Estimated by a model fitted to DFT

tetragonal Cu2WS4(001)/tetragonal ZnGa2Se4(100) stack
functional: surrogate r²SCAN+rVV10
work of separation per unit area: 0.19 J m-2

cubic CoSi2(111)/hexagonal Ti(10-10) stack
functional: surrogate r²SCAN+rVV10
work of separation per unit area: 4.47 J m-2

I41/a ZrGeO4(112) on Fm-3m ZrO2(111)
functional: surrogate r²SCAN+rVV10
work of separation per unit area: 2.89 J m-2

cubic ScPt3(100)/monoclinic As2Te3(100) stack
functional: surrogate r²SCAN+rVV10
remark: this method failed a lab check: work of separation
work of separation per unit area: 1.79 J m-2

Imma Zn2SnO4(010) [spinel (110)] on Fd-3m ZnFe2O4(110)
functional: surrogate r²SCAN+rVV10
work of separation per unit area: 2.09 J m-2

fcc Au(100)/rhombohedral PdCoO2(01-15) stack
functional: surrogate r²SCAN+rVV10
work of separation per unit area: 2.21 J m-2

CsCl-type PrCd(111)/hexagonal MoTe2(0001) stack
functional: surrogate r²SCAN+rVV10
remark: this method failed a lab check: work of separation
work of separation per unit area: 1.09 J m-2

bcc Na(100)/orthorhombic SiSe2(110) stack
functional: surrogate r²SCAN+rVV10
remark: this method failed a lab check: work of separation
work of separation per unit area: 0.89 J m-2

tetragonal Bi2OS2(001)/tetragonal GeO2(100) stack
functional: surrogate r²SCAN+rVV10
work of separation per unit area: 0.42 J m-2

B2 TiRe(110)/body-centered tetragonal In(101) stack
functional: surrogate r²SCAN+rVV10
work of separation per unit area: 3.05 J m-2

rhombohedral RbDyO2(10-14)/tetragonal Ba4As2O(001) stack
functional: surrogate r²SCAN+rVV10
work of separation per unit area: 0.67 J m-2

Fm-3m Ir2P(110) on P-3m1 Rb2PtC2(10-10)
functional: surrogate r²SCAN+rVV10
remark: this method failed a lab check: work of separation
work of separation per unit area: 0.69 J m-2

bcc Na(110)/β-W(110) stack
functional: surrogate r²SCAN+rVV10
work of separation per unit area: 1.51 J m-2

CoAl(110) deposited on Re-terminated rhenium diboride-type ReB2(0001)
functional: surrogate r²SCAN+rVV10
remark: this method has passed no lab check, and failed one on pairs that react
interface separation energy: 4.8 J m-2

Pm-3m ThRh3(111) on P6/mmm LaZn5(11-21)
functional: surrogate r²SCAN+rVV10
work of separation per unit area: 3.18 J m-2

AgMg(110) deposited on scheelite-type LiYF4(112)
functional: surrogate r²SCAN+rVV10
remark: this method failed a lab check: a work of adhesion's change between two substrates
interface separation energy: 0.52 J m-2